Estimated by a model fitted to DFT

Formula & Symmetry & Case & Functional & Result \\
\hline
rhombohedral LaAlO3 & R-3c & Mg on Al's site next to Mo on La's site & ML-estimated HSE06 & binding energy (positive if they attract) (Fermi level at mid-gap) 0.39 eV \\
zinc-blende GaSb & - & P on Sb's site next to Zr on Ga's site & ML-HSE06 & association energy for P_Sb(0) + Zr_Ga(+1) → P_Sb–Zr_Ga(+1) 0.13 eV \\